Surrogate-model predictions

With estimated r²SCAN+rVV10, we obtain for cubic ScPt₃(110) grown on hexagonal Pr(0001) a work of separation of 3.94 J/m².